Machine-learning estimates, not calculations

tetragonal V3B2(110) with an orthorhombic CuSe2(010) overlayer / ML-r2SCAN+rVV10 / work of separation 4.19 J/m²
monoclinic NbTe2(20-1) with an orthorhombic Cu3Al(001) overlayer / ML-r2SCAN+rVV10 / work of separation 1.02 J/m²
GaSe(0001) (P-6m2) with an orthorhombic Cu2HgSiS4(010) overlayer / ML-r2SCAN+rVV10 / work of separation 0.28 J/m²
Pnma HfSi(001) on Pnma TiSi(210) / ML-r2SCAN+rVV10 / work of separation 2.32 J/m²
tetragonal BAsO4(100) with a hexagonal HfB2(0001) overlayer / ML-r2SCAN+rVV10 (remark: this method failed a lab check: work of separation) / work of separation 4.47 J/m²
tetragonal CrO2(101) with a hexagonal WB2(0001) overlayer / ML-r2SCAN+rVV10 / work of separation 4.2 J/m²
rhombohedral AlF3(11-20) with a tetragonal Mo5Ge3(110) overlayer / ML-r2SCAN+rVV10 (remark: this method failed a lab check: work of separation) / work of separation 0.7 J/m²
tetragonal Nb5Te4(100) with a cubic LuIr2(110) overlayer / ML-r2SCAN+rVV10 / work of separation 1.65 J/m²
cubic Ti2C(100) with an orthorhombic PdGe(101) overlayer / ML-r2SCAN+rVV10 / work of separation 2.7 J/m²
hexagonal La(0001) with a cubic Pd(100) overlayer / ML-r2SCAN+rVV10 / work of separation 4.28 J/m²
orthorhombic NdBO3(101) with an orthorhombic FeSi2(010) overlayer / ML-r2SCAN+rVV10 / work of separation 0.88 J/m²
orthorhombic Cu2MgSiS4(010) with an orthorhombic Cu2SnTe3(101) overlayer / ML-r2SCAN+rVV10 (remark: this method failed a lab check: work of separation) / work of separation 0.58 J/m²
Sb(0001)/NbB(010) interface / ML-r2SCAN+rVV10 (remark: this method has passed no lab check, and failed one on pairs that react) / work of separation 2.14 J/m²
Pm-3m FeCo(110) on Cmcm ZrSi2(010) / ML-r2SCAN+rVV10 / work of separation 4.65 J/m²
cubic ThNiSn(100) with a tetragonal V3S(110) overlayer / ML-r2SCAN+rVV10 (remark: this method failed a lab check: work of separation) / work of separation 2.19 J/m²
hexagonal LaZn5(10-10) with a cubic Pt(110) overlayer / ML-r2SCAN+rVV10 / work of separation 4.76 J/m²